Estimates for ideal, clean interfaces

ML-r²SCAN+rVV10 gives NdZn (100) (Pm-3m) on top of C (100) (Fd-3m) (remark: this method failed a lab check: work of separation) a work of separation W_sep of 4.32 J m⁻². ML-r²SCAN+rVV10 predicts that Ca (111) (Fm-3m) on top of AlInP2 (100) (P-4m2) [zincblende (110)] (remark: this method failed a lab check: work of separation) has a work of separation W_sep of 1.84 J m⁻².